formula  symmetry  method  zero point energy [meV/atom]
NaLiTeSe3  P21/m  ML-r2SCAN+rVV10  26.1
Ra7Pd14PtF58  Imm2, no. 44  ML-r2SCAN  47.2
Sr6NbSe8  Fm-3m, no. 225  ML-r2SCAN  22.5
Ge2SeS2  Cc, no. 9  ML-r2SCAN+rVV10  35.0
Mn5In4Rh6S10O10  Pmma, no. 51  ML-r2SCAN  51.8
Na4Li2Fe3O12  P2/m  ML-r2SCAN  64.9
AuSb3  P6/mcc, no. 192  ML-r2SCAN  16.7
LiAl3P2Se2  P-4m2  ML-r2SCAN+rVV10  51.0
RuAu3P3  P-6, no. 174  ML-r2SCAN  35.9
Ca3Mg7Ru  P63/mmc, no. 194  ML-r2SCAN  30.3
BiWO4F  C2/m, no. 12  ML-r2SCAN  59.2
BaNiO3  Pm-3m, no. 221  ML-r2SCAN+U  44.5
ReNBr4  I4  ML-r2SCAN+rVV10  37.7
La2NaInSe5  Pnma, no. 62  ML-r2SCAN  22.8
Cu8Si2Al  C2/m  ML-r2SCAN  35.7
BaLaInO4  Pca21, no. 29  ML-r2SCAN  46.5